Every entry in this file is a machine-learned estimate of what the listed functional would return, not a calculated or measured result. Some random noise has been added.

The short answer is that the ML-predicted HSE06 association energy (energy cost of separating the pair) for neutral defects for the complex formed by a silver interstitial defect and a beryllium substitutional in diamond cubic silicon is 2.17 eV.
Here the sequential binding energy (energy with which the preformed neutral cluster holds one further neutral interstitial) for diamond-cubic Ge containing Ta at an interstitial site attached to a monovacancy with three Sn substituted in its first shell is given by ML-predicted HSE06 as 2.6 eV.
Here the binding energy (positive if they attract) (between neutral defects) for substitutional Bi adjacent to interstitial Co (Bi_Ge–Co_i) in Ge (germanium) is given by ML-predicted HSE06 as about 0.5 eV.
ML-predicted HSE06 predicts the binding energy E$_{b}$ (positive = bound) for neutral pair from neutral constituents for a $\mathrm{Ru_{Ge}}$-$\mathrm{Sn_{Ge}}$ pair in diamond-cubic Ge to be 0.01 eV.
For the E_bind for neutral pair from neutral constituents (isolated defects minus complex) for substitutional Cu adjacent to Hf at an interstitial site in diamond-cubic germanium (Fd-3m), the ML-predicted HSE06 value is 2.5 eV.
The predicted E_b (neutral defects, > 0 is attractive) for the tantalum–ruthenium complex (Ta_{Si}–Ru_{i}) in diamond cubic Si, using ML-predicted HSE06, is 1.8 eV.
